Estimates, from a fitted model

For each compound: ML-estimated static relative permittivity; ML-estimated Debye temperature [K]; ML-estimated melting temperature [K]; ML-estimated modulus of compression [GPa]; ML-estimated high-frequency dielectric constant
InAuO$_{3}$ (indium gold oxide) = 11.3 320 1382 142 5.5
Sr4NdB3O10 = 11.0 400 1814 85 3.02
tetragonal Bi$_{0.14}$Y$_{0.86}$VO$_{4}$ (bismuth yttrium vanadium oxide) [I4$_{1}$/amd] = 13.0 440 1911 130 4.12
Mg$_{3}$Ga$_{2}$H$_{12}$O$_{12}$ = 7.6 560 871 58 2.60
Li$_{3}$Zn$_{4}$Sb$_{3}$PbO$_{15}$ = 13.0 450 1423 127 3.75
orthorhombic Cs$_{3}$EuW$_{3}$O$_{12}$ (cesium europium tungsten oxide) [Pnma] = 10.9 230 1344 44.5 3.29
LiBi5PbO9 = 41.9 210 1058 46.5 5.8
Co$_{0.77}$OZn$_{0.23}$ = 14.4 470 1790 168 4.92